Estimated by a model fitted to DFT

cubic Nb3Sn(110)/orthorhombic Zr3AlN(010) junction / ML-estimated r²SCAN+rVV10 / work of separation 4.28 J/m²
trigonal SrZn2P2(10-11)/orthorhombic AlGaN2(010) [wurtzite (10-10)] junction / ML-estimated r²SCAN+rVV10 / work of separation 1.14 J/m²